Estimates, from a fitted model

Columns: ML-estimated refractive index; ML-estimated bulk modulus [gigapascals]; ML-estimated Debye θ [kelvin]
Mg0.0532Zn0.0028Hf0.056Al0.888N = 2.16 193 810
Mg3(ErO3)2 = 1.86 145 530
INO3 = 1.91 16.5 180
lithium zinc tantalum nitride (Li3Zn2TaN4) = 2.37 108 470
CaSc2As2Cl2O14 = 1.66 43.7 370
strontium barium bromide (Sr0.8Ba0.2Br2) (#85) = 1.77 26.4 170
BaLi2Si2TeO9 = 1.70 77 470
K2SeO3 = 1.59 24.7 260